Estimates, from a fitted model

For each compound: ML-estimated melting point [K]; ML-estimated Debye temperature [K]; ML-estimated thermal conductivity [W/(m K)]
CeSeI 1592 180 1.1
Sc2ZnSe2.04S1.96 1653 300 2.6
Pd3Bi2Te2 918 150 13
AuCd2 762 170 100
LiPd3 1420 280 54
Ni3Al2S2 1223 370 14
SrMg2GeF10 1076 410 1.9
OCl 157 150 2.3
GePbSe3 937 170 0.64
Mn3Sn7 864 250 10
F17Hf2NbRb4 801 230 1.1
Ta2Bi6I6O35 1015 290 1.3
K2BaO4 1070 270 1.3
Ca2V3FeH3N8 1274 480 3.8
Cl6HoRb3 1079 170 0.9
Ca3Sn2I8Br6 647 120 0.50
zinc nitride fluoride 1505 370 6.3
Au3Sn 885 140 41
Mn3S4 1251 320 2.3
LiBNCl 786 370 5.1
Pr2MnSe3S2 1450 230 2.0
BaTl2Br2 854 120 3.6
V3CuP2 (Pnma) 1702 510 7.8
Eu0.96Ba0.04O (Fm-3m) 2353 340 2.3